Formula  Symmetry  Case  Functional  Formation enthalpy [eV]
AgGe2Sn3  Immm  neutral Sn monovacancy, Sn-rich growth conditions  ML-r2SCAN+rVV10  0.66
Ti14H8Cu2N6O  C2/c  neutral H monovacancy, H-rich growth conditions  ML-r2SCAN+rVV10  1.15